Estimates, from a fitted model

# ML-estimated band gap [electron volts]; ML-estimated thermal conductivity [W/(cm K)]
ScPd0.8Fe0.2Sb: 0.16, 0.031
RbGd0.92Y0.08O2: 4.8, 0.028
Ce4Te3O4: 1.4, 0.027
Li2Zn0.96Mn0.04SiO4: 5.4, 0.060
P3S5Sb3Zn2: 1.3, 0.014
Ba2.6La0.4Sn0.67Bi2.33Se8: 0.80, 0.0039
Mn0.6Zn0.4Ga2Se4: 2.4, 0.019
K2In7.92Al0.08Se3: 0.74, 0.020